Ta6VS [C2/c] by ML-DFT-r2SCAN -> electron-phonon resistivity at 300 K 128 μΩ cm
Zr5FeAu2 [Pbam] by ML-DFT-PBEsol -> electron-phonon resistivity at 300 K 118 μΩ cm